Estimates, from a fitted model

# ML-estimated volume per atom [Å³]; ML-estimated thermal conductivity λ [W/(m K)]; ML-estimated bulk modulus K [GPa]; ML-estimated melting point [kelvins]; ML-estimated formation enthalpy [eV/atom]
RbHoNiWO₆, 12.78, 2.13, 130, 1860, -2.52
monoclinic CuBa₂N₄H₈Cl₂ [C2/c], 13.30, 1.33, 27.7, 773, -0.81
RbVPS₅, 24.8, 1.10, 17.5, 926, -0.88
TbH2FO2 [P21/m], 9.93, 2.10, 83, 1078, -2.66
Ba₁₀Ga₇K₃S₆Se₁₆, 28.9, 0.76, 33.0, 1345, -1.69
RbTaS₃, 25.5, 0.96, 29.2, 1259, -1.28
Ba3Tm2Co4Si4O20, 12.93, 2.16, 106, 1791, -2.82
Na3PrO4, 14.03, 2.68, 66, 1460, -2.29
ZnNi(TeO₄)₂, 11.08, 6.1, 154, 1383, -1.32
Cu₂F₅, 11.68, 2.79, 36.2, 777, -1.69
BaTiGa₂Se₆, 26.1, 0.59, 35.6, 1216, -1.23
Mg0.48Zn0.52CrFeO4, 10.53, 6.0, 176, 1837, -2.19
KVZnH₁₂O₁₀, 9.61, 1.15, 28.4, 574, -1.35
H₈C₁₆Se₁₂IBr₆, 19.01, 1.80, 11.3, 494, 0.23
La₆BP₃O₆, 19.03, 2.37, 97, 2012, -2.95
tetragonal Al₁₇Fe₄Si₆Tb₅ [P4/mmm], 16.99, 12.6, 104, 1441, -0.49
LiCd₃CuF₉, 12.39, 1.85, 75, 1095, -2.41
CaFe₃Ge₂HO₉, 11.17, 2.39, 126, 1432, -1.97
Sr6H2Cr2N8O, 14.93, 2.19, 76, 1475, -1.14
rhombohedral Rh₇VI₁₂ [R3̄], 29.5, 1.07, 25.1, 837, -0.37
Nb₃Ti, 17.83, 19.0, 151, 2108, -0.06
Cu2H5C6SeBrCo5, 10.97, 3.38, 62, 927, 0.02
Ca₇H₁₂Br₂, 13.91, 3.03, 44.2, 1244, -0.92
K3Fe5Te4H8O24, 11.45, 2.82, 71, 1022, -1.43